Surrogate-model predictions

{"compound": "diamond", "system": "N_C-N_i complex", "method": "surrogate HSE06", "remark": "shallow levels aren't counted", "0/-1 ionization level above the VBM [eV]": 4.9}
{"compound": "monoclinic HfO2", "system": "complex of nitrogen replacing an oxygen atom and a vacancy on the oxygen site", "method": "estimated HSE06", "remark": "shallow levels aren't counted", "E(+6/+4) − E_VBM [eV]": 0.9}
{"compound": "silicon", "system": "complex of Pd on the Si site and Pd on the Si site", "method": "ML-HSE06", "remark": "shallow levels aren't counted", "(+2/+1) level measured from the valence band maximum [eV]": 0.05}
{"compound": "wurtzite GaN", "system": "complex of Sn on the Ga sublattice and an extra Li atom between lattice sites at nearest-neighbour separation", "method": "ML-predicted HSE06", "remark": "shallow levels aren't counted", "transition level above valence band (+2/0) [eV]": 3.04}
{"compound": "h-BN", "space_group": "P63/mmc", "system": "Ge substituting for B and the B monovacancy on neighbouring sites", "method": "estimated HSE06", "remark": "shallow levels aren't counted", "ε(0/-1) − E_V [eV]": 3.07}
{"compound": "HfZrO4", "space_group": "Pc", "system": "interstitial Mn atom as a nearest neighbour of a single W atom replacing Hf, an ordered alloy", "method": "surrogate HSE06", "remark": "shallow levels aren't counted", "thermodynamic charge transition level (0/-1) from the valence band [eV]": 4.36}
{"compound": "theta-Al2O3", "space_group": "C2/m", "system": "Ge_Al-Zr_Al pair", "method": "ML-HSE06", "remark": "shallow levels aren't counted", "location of ε(0/-1) above the valence band edge [eV]": 5.73}
{"compound": "wurtzite AlN", "system": "vacancy of N next to interstitial Cr", "method": "ML-predicted HSE06", "remark": "shallow levels aren't counted", "+3/+2 thermodynamic level (from VBM) [eV]": 1.05}
{"compound": "β-Si3N4", "system": "complex of Fe substituting for Si and a Ge_Si substitution", "method": "surrogate HSE06", "remark": "shallow levels aren't counted", "location of ε(+1/0) above the valence band edge [eV]": 0.27}
{"compound": "4H-SiC", "space_group": "P63mc", "system": "Cl substituting for C in the first coordination shell of one N atom in an interstitial position", "method": "ML-estimated HSE06", "remark": "shallow levels aren't counted", "0/-1 thermodynamic level (from VBM) [eV]": 2.93}
{"compound": "rutile SnO2", "system": "Ca_Sn-N_O pair", "method": "ML-estimated HSE06", "remark": "shallow levels aren't counted", "transition level above valence band (+2/+1) [eV]": 1.28}
{"compound": "m-ZrO2", "system": "La substituting for Zr directly beside a single I atom replacing O", "method": "ML-predicted HSE06", "remark": "shallow levels aren't counted", "+2/0 level relative to the VBM [eV]": 0.96}
{"compound": "alpha-quartz SiO2", "system": "Ga on O's site next to Y on Si's site", "method": "ML-predicted HSE06", "remark": "shallow levels aren't counted", "-1/-2 level, VBM-referenced [eV]": 6.21}
{"compound": "β-Ga2O3", "space_group": "C2/m", "system": "titanium substituting for gallium next to an extra, interstitial manganese atom", "method": "ML-HSE06", "remark": "shallow levels aren't counted", "+3/+2 level, VBM-referenced [eV]": 2.16}